Rough figures, taken from calculations and perturbed at random.

Note that the approximate r2SCAN work of separation W$_{sep}$ without relaxation for crystalline CrNb on amorphous Al2O3 with 2 O/nm² between them (remark: a learned potential made the glass) is about 3.8 J/m^2.
Next is crystalline TaAlN2 on amorphous Al2O3 with 4.5 O/nm² between them (remark: a learned potential made the glass), where approximate r2SCAN puts the work of separation W$_{sep}$ without relaxation at 5.1 J/m^2.
Result for a crystalline W$_{3}$ZrN$_{4}$/a-HfO$_{2}$ gate stack (remark: a learned potential made the glass), approximate r2SCAN level, work of separation W$_{sep}$ without relaxation: about 1.28 J/m^2.
Within approximate r2SCAN, the work of separation W$_{sep}$ without relaxation for a Sr$_{3}$Be/a-Al$_{2}$O$_{3}$ gate stack (remark: a learned potential made the glass) comes to 2.98 J/m^2.
Based on approximate r2SCAN+rVV10, the ideal work of separation (unrelaxed) for monolayer MoSSe (S side down) on Mo(100) (remark: the sheet didn't stay whole) is estimated at about 2.77 J/m^2.
For a crystalline W$_{3}$TaN$_{4}$/a-HfSiO$_{4}$ gate stack, with 2 O/nm² at the interface (remark: a learned potential made the glass), the work of separation W$_{sep}$ without relaxation at the approximate r2SCAN level of theory is about 1.68 J/m^2.
Density functional theory with approximate r2SCAN+rVV10 puts the ideal work of separation (unrelaxed) for monolayer MoSSe (Se side down) on Ti3C2Cl2 at 0.41 J/m^2.
For a crystalline TaZrN$_{2}$/a-HfSiO$_{4}$ gate stack, with 7 O/nm² at the interface (remark: a learned potential made the glass), we find the approximate r2SCAN work of separation W$_{sep}$ without relaxation to be about 3.5 J/m^2.
In this work, the work of separation W$_{sep}$ without relaxation for Ti3Ta on amorphous HfO2 (remark: a learned potential made the glass) at the approximate r2SCAN level is about 3.87 J/m^2.
As for an Au$_{3}$Be/a-Al$_{2}$O$_{3}$ gate stack (remark: a learned potential made the glass), the work of separation W$_{sep}$ without relaxation with approximate r2SCAN comes out at 1.29 J/m^2.
The short answer is that the approximate r2SCAN work of separation W$_{sep}$ without relaxation for a crystalline TiWN$_{2}$/a-HfSiO$_{4}$ gate stack (remark: a learned potential made the glass) is 1.5 J/m^2.
